Machine-learning estimates, not calculations

* BN in P63/mmc, Al in interstitial configuration in charge state 0, hexagonal: estimated r2SCAN migration barrier 0.48 eV
* diamond-cubic Ge, Al on Ge's site next to In on Ge's site: surrogate HSE06 reaction energy gain for Al_Ge(-1) + In_Ge(-1) + 2 h⁺ → Al_Ge–In_Ge(0) -0.12 eV
* silicon, nearest-neighbour pair of an extra Mn atom between lattice sites and an interstitial H atom: ML-HSE06 binding energy at E_F = the valence band's top 0.57 eV
* monoclinic ZrO2 in P21/c, nearest-neighbour configuration of P at a site normally held by O and the Al-on-Zr substitution: estimated HSE06 complex binding energy, Al_Zr(-1) + P_O(+5) → Al_Zr–P_O(+4) 3.46 eV
* α-quartz SiO2, interstitial Cu atom and a single Nb atom replacing Si on neighbouring sites: ML-estimated HSE06 pair binding energy for a Fermi level at mid-gap -0.1 eV
* θ-Al2O3 in C2/m, Ag at an Al site next to a Mn_i interstitial: ML-HSE06 defect-pair binding energy for Ag_Al(-1) + Mn_i(+2) → Ag_Al–Mn_i(+1) 2.56 eV
* c-In2O3, Si_In-Co_i complex: estimated HSE06 binding energy of the complex formed via Si_In(+1) + Co_i(+1) → Si_In–Co_i(+2) 0.16 eV
* zinc-blende AlAs, Ca in interstitial configuration with charge +2: ML-r2SCAN migration energy 1.56 eV
* sinoite (Si2N2O), first-neighbour pair formed by Na on the Si sublattice and one Y atom in place of a host Si atom: ML-HSE06 (remark: shallow levels aren't counted) transition level below conduction band (+2/+1) 6.36 eV
* ferroelectric orthorhombic HfO2, 1NN complex of Sc occupying one Hf site with N occupying one O site: estimated HSE06 (remark: shallow levels aren't counted) +1/0 thermodynamic level (from VBM) 2.06 eV
* hexagonal La2O3, Ti_La-Y_La pair: surrogate HSE06 (remark: shallow levels aren't counted) ε(+1/0) referenced to the valence band edge 3.91 eV
* crystalline InGaZnO4, with Ga and Zn ordered in rows, Nb_Ga-Li_i complex: surrogate HSE06 pair binding energy for a Fermi level at mid-gap -0.56 eV
* wurtzite AlN, I on the N sublattice and a single As atom replacing N on neighbouring sites: estimated HSE06 pair binding energy (As_N(+1) + I_N(+2) → As_N–I_N(+3)) -0.5 eV
* wurtzite GaN in P63mc, first-neighbour pair formed by Ta substituting for Ga and an extra Be atom between lattice sites: surrogate HSE06 (remark: shallow levels aren't counted) transition level above valence band (+4/+2) 1.64 eV
* CuAu-type InGaAs2, nearest-neighbor pair of a missing indium atom and the arsenic vacancy, an ordered alloy: ML-HSE06 fixed-charge binding energy for v_As(+1) + v_In(-1) → v_As–v_In(0) 1.48 eV
* zinc-blende ZnS in F-43m, nearest-neighbour configuration of substitutional Si on the S site and a single Zn vacancy: surrogate HSE06 stabilization energy of the pair in Si_S(0) + v_Zn(-2) → Si_S–v_Zn(-2) 0.73 eV
* BeO in P63mc, mobile interstitial Pd [0], wurtzite: ML-HSE06 kinetic barrier to long-range diffusion 0.75 eV
* ZnSe in F-43m, Ti(i) with charge +4, zinc-blende: ML-r2SCAN kinetic barrier to long-range diffusion 1.73 eV
* hafnon, HfSiO4, Ge on interstitial sites, q = -2: estimated r2SCAN rate-limiting migration barrier 0.73 eV
* 4H-SiC, interstitial Cu beside Be substituting for Si: ML-HSE06 (remark: shallow levels aren't counted) thermodynamic 0/-1 level above the valence band 0.54 eV
* cuprite Cu2O, 0 state of S in interstitial configuration: estimated r2SCAN diffusion barrier 0.42 eV
* diamond (C), interstitial Ni next to Bi at a site normally held by C: estimated HSE06 binding energy, neutral complex from neutral partners 1.84 eV
* zinc-blende InP in F-43m, Ag on In's site next to Mg on In's site: ML-estimated HSE06 charge-neutral pair binding energy 0.24 eV
* β-Ga2O3, Nb at a site normally held by Ga in the first coordination shell of the Al-on-Ga substitution: ML-estimated HSE06 fixed-charge binding energy (q = +2) 0.04 eV
* CdTe in F-43m, interstitial Mn diffusion, zinc-blende, charge 0: surrogate r2SCAN migration barrier 0.42 eV
* rutile TiO2, complex of sodium on the titanium site and a hydrogen interstitial: surrogate HSE06 (remark: shallow levels aren't counted) energy of the +1/0 transition above the valence band top 0.34 eV
* 2H-WS2, nearest-neighbor pair of an extra, interstitial Co atom and Ga in place of one W atom: estimated HSE06 neutral complex dissociation energy 1.94 eV
* Hf0.5Zr0.5O2 in hafnia's polar orthorhombic form, with Hf and Zr in alternate (001) planes, substitutional Ba on the Zr sublattice paired with Ca on the Hf site: ML-predicted HSE06 binding energy (positive if they attract) (Ba_Zr(+1) + Ca_Hf(0) → Ba_Zr–Ca_Hf(+1)) 1.13 eV
* rutile GeO2, 1NN complex of one Cl atom in an interstitial position with an interstitial Fe atom: estimated HSE06 defect-pair binding energy for Cl_i(+1) + Fe_i(+2) → Cl_i–Fe_i(+3) -0.07 eV
* wurtzite ZnO, single As atom replacing Zn adjacent to the Li_i defect: ML-HSE06 (remark: shallow levels aren't counted) energy of the +3/+2 transition above the valence band top 0.92 eV
* ZB GaAs, nearest-neighbour configuration of F substituting for As and substitutional Nb on the Ga site: ML-estimated HSE06 defect-pair binding energy for F_As(-2) + Nb_Ga(0) → F_As–Nb_Ga(-2) 1.14 eV
* bixbyite Y2O3, complex of Lu on the Y site and substitutional Si on the Y sublattice: surrogate HSE06 binding energy (positive if they attract) (Lu_Y(-1) + Si_Y(-2) → Lu_Y–Si_Y(-3)) 0.16 eV